Estimates for ideal, clean interfaces

* P63mc MoN(11-20) on I4/mmm NbPd3(112): ML-estimated r2SCAN+rVV10 work of separation 4 J m-2